Estimates, from a fitted model

# ML-estimated highest phonon frequency [cm⁻¹]; ML-estimated Debye temperature [K]; ML-estimated thermal conductivity λ [W/(m K)]; ML-estimated formation enthalpy [eV atom⁻¹]
rhombohedral InSc₄Se₈ (space group R3m), 288, 256, 1.42, -1.59
monoclinic Nd₂Mn₅ (space group P2₁/c), 257, 249, 2.57, -0.08
TaRbTe₃, 203, 127, 0.56, -0.69
CoPTi, 432, 617, 11.1, -1.11
CoInCu₄O₇, 635, 370, 4.05, -1.07
Li₂CoTe₂O₈, 787, 466, 3.27, -1.56
VGd₄RbCl₄O₇, 787, 276, 1.57, -3.16
MnTe₃O₈, 780, 337, 2.47, -1.32